Learned estimates of DFT results for real and hypothetical materials

Compound, Space group, Case, Method, Remark, Result
C dissolved in Co at 700 K, -, -, ML-DFT-r2SCAN, -, Gibbs energy of GB segregation -0.66 eV
amorphous 83La2O3–17P2O5 (mol%), -, -, ML-r2SCAN+rVV10, a learned potential made the glass, formation energy E_f -3.56 eV per atom
Ti9Si2GeRh12, P4/mmm, -, ML-DFT-r2SCAN, -, predicted VBM–CBM gap 0.00 eV
strontium magnesium niobium oxide (Sr3MgNb2O9), "P-3m1, #164", (10-11) facet, ML-DFT-r2SCAN, -, surface energy 1.26 J m⁻²
amorphous Sn0.7Ge0.3O2 on GaN, -, -, ML-r2SCAN with hybrid band edges, a learned potential made the glass; this method failed a lab check, electron tunneling barrier -0.88 eV
TaN(10-11) (P-62m) deposited on GeF2(100), -, -, ML-r2SCAN+rVV10, this method failed a lab check, work per unit area to separate the interface into two free surfaces 1.52 J m⁻²
potassium tin fluoride (K2SnF), "C2/m, #12", -, ML-r2SCAN+rVV10, -, predicted VBM–CBM gap 0.42 eV
CaSn6, P63/mmc, -, ML-DFT-r2SCAN, -, unscreened plasma frequency 5.49 eV
Hg0.3125Zn0.1875Mg0.5S0.4375Se0.3125Te0.25/InAs1−xPx (x = 0.5) grown on InP(001), -, -, ML-HSE06 with spin–orbit coupling, this method failed a lab check, conduction band discontinuity ΔEc (positive if higher in the second layer) -0.23 eV
SrF2(111)/CaSO4(100) interface, -, -, ML-r2SCAN+rVV10 with HSE06 band edges, -, valence band discontinuity ΔEv (positive if higher in the film) -1.05 eV
ScSnB, P-6m2, "neutral B vacancy, B-rich", ML-DFT-r2SCAN, -, energy of formation 1.60 eV
hafnium chromium boride (HfCrB8), "P-6m2, #187", -, ML-DFT-r2SCAN, -, compression modulus 234 GPa